Please note that all values here are machine-learned estimates of the indicated method's results, not actual calculations or measurements. Some random noise has been added.

Using ML-HSE06, we find that the defect binding energy (pair and separate parts all uncharged, positive means bound) for a defect pair in monolayer MoTe2 with the La-on-Te substitution next to C substituting for Mo is 2.5 eV.
Note on the 1NN complex of a single As vacancy with one F atom in an interstitial position in InGaAs2 (P-4m2): neutral-pair binding energy with ML-HSE06 is 2.1 eV.
Note that the ML-HSE06 complex binding energy (sum of the two neutral formation energies minus that of the neutral pair) for substitutional P on the O site next to the In-on-Cu substitution in cuprite Cu2O is 1.6 eV.
The ML-HSE06 value of the neutral-pair binding energy (positive when the pair is more stable than its separate neutral parts) for Na occupying one B site and an extra O atom between lattice sites side by side in cubic BN is about 1.7 eV.
According to ML-HSE06, the pair binding energy (energy of the isolated neutral defects minus that of the neutral pair) for substitutional Se on the N site as a nearest neighbour of the B interstitial in wurtzite GaN equals about -0.2 eV.
This section concerns the P-on-Zn substitution next to the Au interstitial in wurtzite ZnO, whose pair binding energy (energy of the isolated neutral defects minus that of the neutral pair) in ML-HSE06 is 0.7 eV.
With the ML-HSE06 functional, the pairing energy (isolated neutral defects minus neutral pair, positive if bound) for the In_Ca substitutional defect and the Nb_Ca substitutional defect in adjacent positions in the CaF2 lattice works out to 0.25 eV.
In this work, the pair binding strength (energy by which the neutral pair lies below its separate neutral constituents) for an adsorbed Na atom and an extra C atom on the monolayer on neighbouring sites in monolayer MoSe2 at the ML-HSE06 level is about 1.85 eV.
Applied to a complex of interstitial C and substitutional Pt on the B site at nearest-neighbour separation in BN (F-43m), ML-HSE06 gives the neutral complex binding energy as about 1.91 eV.
